# Output of a DFT surrogate for possibly hypothetical materials

PtTe2/single-layer WSSe (Se side down) by ML-r²SCAN+rVV10 with HSE06 band edges (remark: this method failed a lab check) → electron Schottky barrier 1.04 eV
a-Hf0.8Si0.2O1.45N0.36/single-layer WSe2 by ML-r²SCAN with hybrid band edges (remark: a learned potential made the glass; this method failed a lab check) → barrier height for electrons going from the semiconductor to the insulator 1.36 eV
intermetallic Hf5Sc4Sn2Ir5 [I41/a, no. 88], (1 0 0) slab by ML-RPBE → Ead of H using RPBE -0.68 eV
interface of β-AlGaO3 with β-Al0.5In0.25Ga1.25O3, pseudomorphic on β-Al0.25Ga1.75O3(010) by an ML model of a dielectric-dependent hybrid + spin-orbit coupling (remark: this method failed a lab check) → barrier height for holes going from the first layer to the second layer -0.11 eV
ScAlN2(010) [wurtzite (10-10)]/AlPO4(0001) junction by ML-r²SCAN+rVV10 (remark: this method failed a lab check) → work of separation 2.57 J/m2
Sr16AlIn7Co6N10 [R-3m], neutral N vacancy, N-rich by ML-DFT (r2SCAN) → E_f 2.64 eV
a-SiO2/(Cs,Dy)Ox/a-HfO2 (Cs:Dy = 75:25 in the interlayer) by ML-DFT (r2SCAN) (remark: a learned potential made the glass; this method failed a lab check; the HfO2 is largely crystalline) → ΔVt -1.769 V
C12H12N10O10S2Mg [P-1, no. 2] by ML-hybrid DFT (HSE06) → estimated energy gap 4.55 eV
magnesium hydrogen selenite [P21/c, no. 14], 300 K by ML-DFT (r2SCAN) → isotopically pure lattice thermal conductivity 2.74 W m⁻¹ K⁻¹
Mg3WO6 (magnesium tungsten oxide) [R-3, no. 148], point defect H_i by ML-DD-RSH-CAM (remark: further charges may be stable) → (0/1+) CTL above the VBM 4.75 eV
Tl3Hf/a-HfO2 interface, interfacial oxygen 7 nm⁻² by ML-DFT (r2SCAN) (remark: a learned potential made the glass; this method failed a lab check) → WF_eff 4.32 eV
Au6BiF12 [P-1] by ML-DFT (r2SCAN) (remark: without LO-TO splitting) → top zone-centre optical mode 516 cm⁻¹
amorphous Ga2O3-SrO-GeO2 (36.9 mol% SrO and 9.2 mol% GeO2, balance Ga2O3) by ML-r²SCAN+rVV10 (remark: a learned potential made the glass) → formation energy -2.26 eV atom⁻¹
interface of Mg0.25Cd0.75S with Al0.5625In0.4375Sb, pseudomorphic on GaSb(001) by ML-HSE06 + spin-orbit coupling (remark: this method failed a lab check) → barrier height for holes going from the first layer to the second layer -1.92 eV
U2B3Zr [R-3m], (11-23) surface by ML-DFT (r2SCAN) → WF 3.10 eV
Pb3Cu6ZnFe2S12 [I-4], (110) surface by ML-DFT (r2SCAN) → surface energy σ 0.37 J/m2